| compound | symmetry | method | remark | result |
|---|---|---|---|---|
| SnNi$_{9}$In$_{3}$Cd$_{3}$ | I4$_{1}$/a | ML-r²SCAN | - | bulk modulus 129 GPa |
| film of Co$_{3}$Ir on amorphous silica | - | ML-r²SCAN | a learned potential made the glass | unrelaxed work of adhesion 0.99 J m-2 |